Estimates, from a fitted model

For each compound: ML-estimated thermal conductivity κ [W/m·K]; ML-estimated formation enthalpy [eV/atom]
K2ZrTeO6 is 6.4 -2.36
HgBr₀.₈₅I₀.₁₅ is 0.38 -0.49
Mn₃Ge₂Te₆ is 1.6 -0.34
AgBS₂ is 1.5 -0.36
CsB(WO₄)₂ is 2.1 -2.34
Na₂Se₃Pb is 0.73 -0.76
Gd₂TlBiO₅ is 1.2 -2.52
GaGeTe₃ (R3̄, No. 148) is 1.0 -0.27
SrIrSn is 11 -0.55
Ge₀.₅Si₂.₅N₃.₇₁O₀.₂₂ (Fd3̄m, No. 227) is 19 -1.16
CsKS is 0.9 -1.32
LiY₀.₂Lu₀.₈Cl₄ is 1.3 -2.40
Zn₀.₈Mg₀.₂In₂Te₄ is 1.5 -0.49
Li2CoO2 is 4.9 -1.77
PtNbO₄ is 7.1 -1.86
Tl₂SiTe₃ is 0.43 -0.27
In5Nd3S12 is 1.3 -1.36
Sr₂SmInSe₅ is 0.75 -1.79
ZrBr4 is 0.9 -1.58
Zr₂GeSi (P2₁/m, No. 11) is 22 -0.95
Mg₄ErB₃O₁₀ is 3.5 -3.12
BiS₃Sb is 0.79 -0.31
MnO0.96S0.04 is 5.8 -1.98
SrZn₂Bi₂ is 1.9 -0.43
CsCa₃Au₄F₁₉ is 1.0 -2.32
Zn₀.₉₄Be₀.₀₆Se is 6.9 -0.86
Li₉Fe₃Ni₃Sb₇ is 9 -0.46
P-1 TmAgSe2O8 is 1.5 -1.45
CaZnBi is 1.9 -0.57
SbTe (I4/mcm, No. 140) is 1.0 -0.12
La₂Be₀.₁Zn₀.₉GaO₆ is 3.5 -3.01
Na₃In₂Co₃Sb₅ is 2.5 -0.27